Surrogate-model predictions

With surrogate HSE06, we obtain for the first-neighbour pair formed by an extra Fe atom between lattice sites and substitutional Be on the C site in C in Fd-3m (remark: shallow levels aren't counted) a ε(0/-1) − E_V of 2.88 eV.

With ML-HSE06, we obtain for interstitial Cu next to interstitial N in diamond cubic Si (remark: shallow levels aren't counted) a +1/0 ionization level above the VBM of 0.14 eV.

With ML-estimated HSE06, we obtain for the nearest-neighbour configuration of the Fe_i defect and one C atom in place of a host Si atom in 4H-SiC (remark: shallow levels aren't counted) a position of the +1/0 level above the VBM of 2.39 eV.

Calculations on aluminum replacing a tin atom next to barium on the tin site in rutile SnO2 in P42/mnm with ML-estimated HSE06 (remark: shallow levels aren't counted) yield a transition level for -2/-3 relative to the VBM of 2.22 eV.

Calculations on substitutional Ge on the Si sublattice next to La substituting for Hf in hafnon, HfSiO4 with ML-HSE06 (remark: shallow levels aren't counted) yield a thermodynamic charge transition level (+1/0) from the valence band of 0.15 eV.

With ML-estimated HSE06, we obtain for the 1NN complex of Te substituting for O with Te on the O sublattice in fluorite CeO2 (remark: shallow levels aren't counted) a location of ε(+2/0) above the valence band edge of 1.81 eV.

Calculations on Hf on Al's site next to interstitial Be in wurtzite AlN in P63mc with ML-predicted HSE06 (remark: shallow levels aren't counted) yield a +3/+1 thermodynamic level (from VBM) of 2.93 eV.

With surrogate DFT-HSE06, we obtain for a defect pair of Y on the La site and a vanadium interstitial defect in A-type La2O3 (remark: shallow levels aren't counted) a transition level above valence band (+3/+2) of 2.82 eV.

Calculations on the C_O-F_i pair in β-Ga2O3 in C2/m with ML-predicted HSE06 (remark: shallow levels aren't counted) yield a transition level for +1/0 relative to the VBM of 2.76 eV.

With ML-predicted HSE06, we obtain for the Si-on-O substitution immediately neighbouring Mg at a site normally held by Zr in monoclinic ZrO2 in P21/c (remark: shallow levels aren't counted) a transition level above valence band (-3/-4) of 4.01 eV.

With estimated HSE06, we obtain for an I_O substitution next to an Y atom occupying a Zr site in HfZrO4 in Pc (an ordered alloy) (remark: shallow levels aren't counted) a position of the +2/0 level above the VBM of 1.26 eV.

Calculations on In on B's site next to Si on B's site in cubic BN with ML-HSE06 (remark: shallow levels aren't counted) yield a location of ε(+1/-1) above the valence band edge of 5.26 eV.

With ML-predicted HSE06, we obtain for the Mn_Mg-V_Mg pair in rock-salt MgO (remark: shallow levels aren't counted) a +2/+1 thermodynamic level (from VBM) of 0.09 eV.

With ML-estimated HSE06, we obtain for the V_In-V_In pair in InGaZnO4 in P2/m (an ordered alloy) (remark: shallow levels aren't counted) a transition level above valence band (-3/-4) of 2.39 eV.

With estimated HSE06, we obtain for the nearest-neighbour pair of the Zn monovacancy and Sb on the Zn sublattice in zinc-blende ZnS in F-43m (remark: shallow levels aren't counted) a ε(-1/-2) − E_V of 3.19 eV.

Calculations on a single O interstitial directly beside one Te atom in place of a host O atom in monoclinic HfO2 in P21/c with ML-HSE06 (remark: shallow levels aren't counted) yield a transition level above valence band (+2/0) of 2.44 eV.

Calculations on the nearest-neighbour configuration of the Ca_Al substitutional defect and the V_As defect in zinc-blende AlAs with ML-HSE06 (remark: shallow levels aren't counted) yield a thermodynamic +2/0 level above the valence band of 0.6 eV.

Calculations on the Al_Ge-Pd_Ge complex in diamond-cubic Ge with surrogate HSE06 (remark: shallow levels aren't counted) yield a transition level above valence band (0/-1) of 0.26 eV.

With ML-estimated HSE06, we obtain for the B_Al substitutional defect with N occupying one O site as its nearest neighbour in α-Al2O3 (remark: shallow levels aren't counted) a (0/-1) level measured from the valence band maximum of 2.95 eV.

With ML-HSE06, we obtain for a complex of substitutional Sc on the Si sublattice and an extra, interstitial H atom in beta-Si3N4 in P63/m (remark: shallow levels aren't counted) a ε(0/-2) − E_V of 4.03 eV.

With surrogate HSE06, we obtain for Mn on Ca's site next to interstitial H in fluorite CaF2 (remark: shallow levels aren't counted) a E(+2/+1) − E_VBM of 2.82 eV.

Calculations on the Si_O-Ta_Sr complex in antiferrodistortive SrTiO3 with ML-HSE06 (remark: shallow levels aren't counted) yield a transition level above valence band (+5/+3) of 2.18 eV.

Calculations on a Cl atom occupying a S site next to Si at a Mo site in bulk 2H-MoS2 with surrogate HSE06 (remark: shallow levels aren't counted) yield a transition level above valence band (0/-1) of 0.26 eV.

Calculations on a complex of substitutional B on the Y site and F at a site normally held by O at nearest-neighbour separation in bixbyite Y2O3 with ML-predicted HSE06 (remark: shallow levels aren't counted) yield a E(-2/-3) − E_VBM of 5.55 eV.